Estimates from a network trained on simulations for materials that may not exist (not first-principles results)

## hexagonal ThMg3(10-10) (P6_3/mmc)
ML-r²SCAN results
workfunction: 3.58 eV

## hexagonal NbNi3Si2 (P6/mmm)
ML-HSE06 results
predicted bandgap: 0.00 eV

## MoP3(100) (Pnma) covered by ZnTe(110)
ML-r²SCAN+rVV10 results
remark: this method failed a lab check
work of separation per unit area: 0.78 J m⁻²

## orthorhombic Sb(BF4)F4(110) (Cmcm), from the bulk band edges
ML-HSE06 results
ionization potential (IP): 11.94 eV